A fitted model's guesses for possibly hypothetical materials.

With ML-r2SCAN+rVV10, we obtain for amorphous La69Si26Zr5 oxide (remark: a learned potential made the glass) a density of 5.5 g/cm³.

Calculations on a tetragonal HfO₂(100)/tetragonal Nb₅Si₃(110) stack with ML-r2SCAN+rVV10 (remark: this method failed a lab check) yield a work of separation of 2.4 J/m².

Calculations on rhombohedral Sc₄Ti₂InGa in R-3m, No. 166 with ML-r²SCAN yield a bulk modulus of 78 GPa.

Calculations on amorphous boron titanium oxide (Ti/(B+Ti) = 0.25) with ML-r2SCAN with HSE06's shift (remark: a learned potential made the glass; this method failed a lab check) yield a predicted Tauc gap of 4.7 eV.

Calculations on trigonal MgSiF₆ in P-31c, No. 163 with ML-r²SCAN yield a mean electron effective mass of 0.6 electron masses.

Calculations on the (112) surface of HfSiO4 in I41/a with an ML model of the study of adsorption in HSE06 (starting from r2SCAN's structures) yield an adsorption energy of H2O by HSE06 of -1.4 eV.

With an ML model of a learned potential, we obtain for amorphous germanium aluminum tantalum oxide (Al/(Ge+Al+Ta) = 0.4, Ta/(Ge+Al+Ta) = 0.08) a density of 3.6 g/cm³.

Calculations on Ca2RhAl8 in P4/mmm with ML-r²SCAN yield a shear modulus of 61 GPa.

Calculations on Li7MgAl7Ni16C in P-4m2 with ML-r²SCAN yield a predicted band gap of 0.0 eV.

With ML-r²SCAN, we obtain for La5Y3Mg3Ga3Ni2 in P1 a formation energy of -0.4 eV per atom.

With ML-r2SCAN+U, we obtain for CrCoGeO4 in Imma a hole mass of 2.5 m_e.

Calculations on Ta(110) in contact with Ti-terminated PbTiO₃(100) with ML-r2SCAN+rVV10 with HSE06 band edges yield an electron barrier of 0.3 eV.